Formula, Symmetry, System, Functional, Remark, (+/0) donor level above the valence band [eV]
ScCuSrSe3, #11, La_Sr defect, ML-r2SCAN with HSE06 band edges, further charges may be stable, 1.27